## LaAl0.5In0.5O3/PbTiO3 heterojunction (substrate: AgNbO3(001))
an ML model of a dielectric-dependent hybrid with spin–orbit coupling results
remark: this method failed a lab check
barrier height for holes going from LaAl0.5In0.5O3 to PbTiO3: -1.2 eV